orthorhombic RbAuThTe₃ (space group Cmcm) / ML-r2SCAN+rVV10 / average electron effective mass: 0.93 m_0
monoclinic GaAl₅O₉ (space group P2/c) / ML-r2SCAN / average electron effective mass: 0.41 m_0
CaReF6 (space group Fm-3m) / ML-r2SCAN+U / average electron effective mass: 6.3 m_0
monoclinic KCr₅S₈ (space group C2/m) / ML-r2SCAN / average electron effective mass: 2.40 m_0